- intermetallic Sr2Al (No. 62): ML-DFT-r2SCAN formation energy -0.11 eV per atom
- Cu4InCrV4Si (No. 59): ML-DFT-r2SCAN formation energy -0.12 eV per atom